ML-r2SCAN shifted to the HSE06 gap + SOC gives (PH4)Br·3HF in R3, #146 a long-wavelength Δn of 0.059.